Machine-learning estimates, not calculations

- rock-salt MgO, Ag on Mg's site next to interstitial Co: ML-estimated HSE06 neutral-state association energy 3.95 eV
- monoclinic HfO2, Li_Hf substitutional defect and a single Mg atom replacing Hf side by side: surrogate HSE06 pair binding energy at total charge -3 0.41 eV
- cubic GaAs, hafnium in place of one gallium atom paired with substitutional selenium on the arsenic sublattice: ML-HSE06 energy gain upon Hf_Ga(+1) + Se_As(+1) → Hf_Ga–Se_As(+2) -0.35 eV
- wurtzite AlN (P63mc), one N atom in an interstitial position in the first coordination shell of Be substituting for Al: ML-HSE06 binding energy of the complex formed via Be_Al(0) + N_i(+2) → Be_Al–N_i(+2) 2.51 eV
- bixbyite In2O3, complex of one La atom in place of a host In atom and Sn on the In sublattice at nearest-neighbour separation: surrogate HSE06 equilibrium binding energy at mid-gap 0.07 eV
- rutile TiO2 (P42/mnm), Ge on Ti's site next to interstitial Cu: ML-estimated HSE06 stabilization energy of the pair in Ge_Ti(0) + Cu_i(+2) → Ge_Ti–Cu_i(+2) 0.12 eV
- β-Ga2O3, S substituting for O and one Y atom in place of a host Ga atom on neighbouring sites: estimated HSE06 defect-pair binding energy for S_O(0) + Y_Ga(0) → S_O–Y_Ga(0) -0.36 eV
- wurtzite GaN (P63mc), substitutional Zn on the Ga sublattice next to interstitial Ni: ML-predicted HSE06 binding energy (positive if they attract) (Zn_Ga(-1) + Ni_i(+1) → Zn_Ga–Ni_i(0)) 0.95 eV